AgInS2 (AIS) (space group I-42d), indium on the silver site, at the chemical potential limit most favorable to the defect by ML-r²SCAN with HSE06 band edges (remark: further charges may be stable) -> formation energy with Fermi level in mid gap 0.34 eV
amorphous As37Ge26Se28Te9 by ML-r²SCAN+D3 (remark: a learned potential made the glass) -> formation energy 0.00 eV/atom
In on β-Ga2O3 (010) by ML-r²SCAN -> interface energy 1.00 J/m²
Sc2Mg2CuS2Zn (space group P-4m2) by ML-r²SCAN -> plasma frequency 4.06 eV
NiSi2 (111) contact to single-layer PdS2 by ML-r²SCAN+rVV10 -> unrelaxed work of separation 1.06 J/m²
NaBiCrMoO8 (space group I-4) by ML-r²SCAN (remark: without LO-TO splitting) -> highest zone-center phonon 948 cm-1
Hf0.6P0.4O2.2 on a 4H-SiC substrate by ML-r²SCAN with hybrid band edges (remark: a learned potential made the glass; this method failed a lab check) -> electron barrier 2.17 eV
ScZrGa4 (space group Imm2) by ML-r²SCAN -> plasma frequency 3.78 eV
MoSi2 on Ga2AsP (001) by ML-r²SCAN -> interface energy 1.93 J/m²
melt-quenched amorphous Ge11Ga6Te83 by ML-r²SCAN+rVV10 (remark: a learned potential made the glass) -> formation energy 0.04 eV/atom
YbBr2 (ytterbium dibromide) (space group Pbca) by ML-r²SCAN and r²SCAN+rVV10 -> static dielectric constant 8.2
KI (100) on top of SrTiN2 (001) by ML-r²SCAN+rVV10 (remark: this method failed a lab check) -> work of separation 0.32 J/m²